ML-HSE06 hybrid DFT gives the (001) surface plane of Cd2GeAs4 [Pnma] (from the bulk band edges) an ionization potential of 4.85 eV. ML-r2SCAN meta-GGA gives a-Ge21Sb27Te42Se10 (at.%) (remark: a learned potential made the glass) a dielectric constant κ (static) of 38.3.